Machine-learning estimates (not simulated directly).

## NaC6H3O5I2·H2O (space group C2)
ML-r²SCAN+rVV10 results
incompressibility: 20.5 GPa